Formula	Symmetry	Method	Result
Cs3LuBiP3O12	P-1	ML-DFT-r2SCAN	mh 14.2 mₑ
Gd₃MgGaS₇	P6₃, no. 173	ML-DFT-r2SCAN	mh 1.24 mₑ
Ga₃I₇	Pna2₁, no. 33	ML-r2SCAN+rVV10	mh 4.2 mₑ
MgSn2Se4	C2	ML-r2SCAN+rVV10	mh 0.71 mₑ
Gd7GaSe6Br6	R-3	ML-r2SCAN+rVV10	mh 2.22 mₑ
Cs₈TaMo₃O₁₆	P1̄, no. 2	ML-r2SCAN+U	mh 17.9 mₑ
Mg2PuI6	C2/m	ML-r2SCAN+rVV10	mh 6.3 mₑ
Na₂USn₂S₆	C2/m, no. 12	ML-r2SCAN+rVV10	mh 0.96 mₑ
C6H14N8NiO2	P21/c	ML-r2SCAN+rVV10	mh 7.0 mₑ
Cs₂NbOCl₅	I4mm, no. 107	ML-r2SCAN+rVV10	mh 2.73 mₑ
Co₃O₂(SO₄)	P2₁, no. 4	ML-DFT-r2SCAN	mh 14.0 mₑ
InY₅Te₈	Cm, no. 8	ML-DFT-r2SCAN	mh 0.63 mₑ
C17H10Br2O4S	P-1	ML-r2SCAN+rVV10	mh 7.8 mₑ
C₆H₆Br₂O₄S	P2₁, no. 4	ML-r2SCAN+rVV10	mh 6.9 mₑ
ordered Mg₀.₅Zn₀.₅Te	I4̄2d, no. 122	ML-DFT-r2SCAN	mh 0.72 mₑ
Ca₈La₈Cu₇AuSe₂₄	P1, no. 1	ML-HSE06 with spin-orbit coupling where it matters, averaged at 300 K, over all directions	HSE06 mean hole effective mass mh* 1.80 mₑ
CaMgSe₂	R3̄m, no. 166	ML-r2SCAN+rVV10	mh 0.78 mₑ
Al(N₃)₃	P3m1, no. 156	ML-HSE06 with spin-orbit coupling where it matters, averaged at 300 K, over all directions	HSE06 mean hole effective mass mh* 4.4 mₑ
NaCuPO₄	P2₁/c, no. 14	ML-DFT-r2SCAN	mh 8.8 mₑ
Ca₃Sn₂	P4₃2₁2, no. 96	ML-DFT-r2SCAN	mh 1.07 mₑ
C8H2CdCl2O4	P21/c	ML-r2SCAN+rVV10	mh 5.7 mₑ
LiNbSiO₅	P2₁/c, no. 14	ML-DFT-r2SCAN	mh 4.1 mₑ
KRbMnH₉	Pnma, no. 62	ML-DFT-r2SCAN	mh 14.5 mₑ
ordered Cs₀.₀₆₂₅K₀.₄₃₇₅Rb₀.₅Te	P1̄, no. 2	ML-r2SCAN+rVV10	mh 3.3 mₑ
Fr₂CsAl₂BSe₆	P1̄, no. 2	ML-r2SCAN+rVV10	mh 3.13 mₑ
SmZrSbF₁₀	P2₁/c, no. 14	ML-DFT-r2SCAN	mh 6.7 mₑ
C₁₀H₁₂BrAsO₃S	P2₁, no. 4	ML-r2SCAN+rVV10	mh 7.8 mₑ
Rb2UO2Se2	C2/m	ML-r2SCAN+rVV10	mh 3.7 mₑ
Cu₅Sb₂PdO₁₂	P2₁/c, no. 14	ML-DFT-r2SCAN	mh 6.9 mₑ
C₂₀H₂₆N₄NiO₈	P1̄, no. 2	ML-r2SCAN+U	mh 13.2 mₑ
Cs₂NbIBr₅	I4mm, no. 107	ML-r2SCAN+rVV10	mh 7.0 mₑ
Tl₃Si₉Rh₃Se₅	P4̄m2, no. 115	ML-r2SCAN+rVV10	mh 0.56 mₑ